Zn₂Mn₆K₇F₂₅ (P-1) / ML-r2SCAN+U / formation energy per atom -3.0 eV atom⁻¹
Sc₁₂As₃P₃Se₄SO (P-43m), (S_Se + Se_S) defect complex, charge: 0 / ML-r2SCAN meta-GGA / energy required to interchange two atoms on nearby lattice sites -0.1 eV
Bi₂GdO₄I (103) (P4/mmm), from the bulk band edges / ML-HSE06 hybrid DFT / ionization energy 6.1 eV
P63/mmc WB2(0001) on P42/mnm MgF2(110) / ML-r2SCAN+rVV10 (remark: this method failed a lab check) / separation work 0.8 J m-2
Ag, Cu in dilute solid solution / ML-r2SCAN meta-GGA / enthalpy of solution from the pure element 0.4 eV
K2Be(OH)6 (R-3) / ML-HSE06 hybrid DFT / estimated band gap Eg 6.3 eV
Au(H₅O₂)(NO₃)₄·H₂O (C2/c) / ML-r2SCAN+rVV10 / effective mass (holes) 19 m₀
SiS₂(010) contacted by HoHg(100) / ML-r2SCAN+rVV10 with HSE06 band edges (remark: this method failed a lab check; 4f levels left out) / Schottky barrier to the conduction band 1.8 eV